Neither calculated nor measured, every value below is a machine-learned model's estimate of what the named method would find. Some random noise has been added.

Checked the estimated HSE06 pair binding energy for Pt at a site normally held by Ge directly beside a substitutional Te atom in germanium (remark: all defects neutral) and got about 2.0 eV.
If you need the pairing energy (isolated neutral defects minus neutral pair, positive if bound) for a pair of adjacent defects in Ge (Fd-3m) comprising substitutional O on the Ge site and the Mn interstitial, estimated HSE06 gives 2.9 eV.
Here the defect-pair binding energy for a single Br atom replacing Ge and the V_Ge defect side by side in SiGe, ordered as zinc blende (the real alloy is random) (remark: all defects neutral) is given by estimated HSE06 as 2.7 eV.
For the Pd-on-Ge substitution with an extra Hf atom between lattice sites as its nearest neighbour in SiGe, ordered as zinc blende (the real alloy is random), the binding energy (cost of moving the two defects far apart, all species neutral) expected from estimated HSE06 is 1.96 eV.
If estimated HSE06 is used for a cluster of two C and one In substituted next to a vacancy in silicon (remark: all defects neutral), the resulting total cluster binding energy is about 2.83 eV.
